# Values estimated by a neural network for real and hypothetical materials (not calculations)

a-Se0.47Ge0.28S0.25 / ML-DFT-r2SCAN (remark: a learned potential made the glass) / static k value: 7.08
a-Ti0.47Ba0.28Ta0.21Nb0.04O1.85 / ML-DFT-r2SCAN (remark: a learned potential made the glass) / static k value: 19.6
a-Te0.72S0.15Si0.13 / ML-DFT-r2SCAN (remark: a learned potential made the glass) / static k value: 23.0
a-Nb0.66Ca0.28Zr0.06O2.05 / ML-DFT-r2SCAN (remark: a learned potential made the glass) / static k value: 19.9
a-B0.58Ni0.42 (2.537 g/cc) / ML-DFT-r2SCAN (remark: a learned potential made the glass) / static k value: 16.6
amorphous Al53Hf25Si12La10 oxide / ML-DFT-r2SCAN (remark: a learned potential made the glass) / static k value: 12.0
amorphous Si55Zr29Co16 oxide / ML-DFT-r2SCAN (remark: a learned potential made the glass) / static k value: 8.2
a-C-N-Si (36 at.% N and 26 at.% Si, balance C, 2.467 g/cc) / ML-DFT-r2SCAN (remark: a learned potential made the glass) / static k value: 9.5
a-Al0.39Hf0.32Ta0.29O1.95 / ML-DFT-r2SCAN (remark: a learned potential made the glass) / static k value: 14.6
amorphous Zn40Sb35Ge25 oxide / ML-DFT-r2SCAN (remark: a learned potential made the glass) / static k value: 12.8
a-Hf0.82Sc0.12In0.06O1.91 / ML-DFT-r2SCAN (remark: a learned potential made the glass) / static k value: 19.2
a-Se0.64Sb0.36 / ML-DFT-r2SCAN (remark: a learned potential made the glass) / static k value: 27.4